Surrogate-model predictions for real and hypothetical materials (not calculations)

Within ML-r2SCAN+rVV10, cubic TiH2 (111) covered by fcc Au (111), fit 2 is found to have a shortest interatomic distance across the interface of 2.21 Å.
Within ML-r2SCAN+rVV10, tetragonal SnO2 (100) covered by CsCl-type YbIn (110), fit 2 is found to have a shortest interatomic distance across the interface of 2.09 Å.
R-3c LaAlO3(0001) on I4/mmm WSi2(001) was studied in ML-r2SCAN+rVV10, where its shortest interatomic distance across the interface equals 1.70 Å.
orthorhombic Fe3Al2Si4 (010) covered by hexagonal Pd2Si (0001) was studied in ML-r2SCAN+rVV10, where its shortest interatomic distance across the interface equals 2.33 Å.
Within ML-r2SCAN+rVV10, trigonal TiSe2 (0001) covered by bcc Na (100) is found to have a shortest interatomic distance across the interface of 2.79 Å.
rock-salt LiF (100) covered by tetragonal WO3 (001) was studied in ML-r2SCAN+rVV10, where its shortest interatomic distance across the interface equals 2.23 Å.
Within ML-r2SCAN+rVV10, tetragonal CrO2 (100) covered by cubic CoSi2 (111) is found to have a shortest interatomic distance across the interface of 1.67 Å.
rock-salt MgO (100) covered by Cu3Au-type PaIr3 (100) was studied in ML-r2SCAN+rVV10, where its shortest interatomic distance across the interface equals 2.35 Å.
cubic KZnF3 (100) covered by cubic LaRu2 (111) was studied in ML-r2SCAN+rVV10, where its shortest interatomic distance across the interface equals 2.34 Å.
Within ML-r2SCAN+rVV10, R-3m NaErS2(0001) on Fm-3m CaS(100), fit 2 is found to have a shortest interatomic distance across the interface of 2.70 Å.
Fm-3m Al(111) on P63/mmc LaSeF(10-14), fit 3 was studied in ML-r2SCAN+rVV10, where its shortest interatomic distance across the interface equals 1.96 Å.
tetragonal CuGaS2 (101) covered by hexagonal Zr5Si3 (0001) was studied in ML-r2SCAN+rVV10, where its shortest interatomic distance across the interface equals 2.38 Å.
Within ML-r2SCAN+rVV10, TiO2 (100) (P42/mnm) covered by D8m V5Si3 (110) is found to have a shortest interatomic distance across the interface of 1.86 Å.
Within ML-r2SCAN+rVV10, CrB-type TaB (010) covered by cubic Cu3TaSe4 (100) is found to have a shortest interatomic distance across the interface of 2.36 Å.
tetragonal BaO2 (110) covered by hexagonal Sr (0001) was studied in ML-r2SCAN+rVV10, where its shortest interatomic distance across the interface equals 2.25 Å.
fcc Pt (110) covered by hexagonal MoTe2 (0001) was studied in ML-r2SCAN+rVV10, where its shortest interatomic distance across the interface equals 2.54 Å.
antifluorite Na2O (110) covered by hexagonal Tm (0001), fit 2 was studied in ML-r2SCAN+rVV10, where its shortest interatomic distance across the interface equals 2.10 Å.
Within ML-r2SCAN+rVV10, tetragonal AgGaSe2 (103) covered by hexagonal Nb5N6 (0001), fit 2 is found to have a shortest interatomic distance across the interface of 2.49 Å.
Within ML-r2SCAN+rVV10, rhombohedral NaTmS2 (10-14) covered by cubic CaO (100) is found to have a shortest interatomic distance across the interface of 2.27 Å.
Within ML-r2SCAN+rVV10, Fm-3m TiN(100) on Fm-3m Li2S(111) is found to have a shortest interatomic distance across the interface of 2.09 Å.
Within ML-r2SCAN+rVV10, orthorhombic K2PtS2 (011) covered by monoclinic AlGa3N4 (010) [wurtzite (11-20)] is found to have a shortest interatomic distance across the interface of 2.45 Å.
tetragonal WO3 (001) covered by tetragonal BaSe3 (001) was studied in ML-r2SCAN+rVV10, where its shortest interatomic distance across the interface equals 2.67 Å.
Within ML-r2SCAN+rVV10, SrGeN2 (01-12) (R-3m) covered by monoclinic La2Si2O7 (011) is found to have a shortest interatomic distance across the interface of 2.27 Å.
orthorhombic VB (111) covered by cubic LiBr (100) was studied in ML-r2SCAN+rVV10, where its shortest interatomic distance across the interface equals 2.33 Å.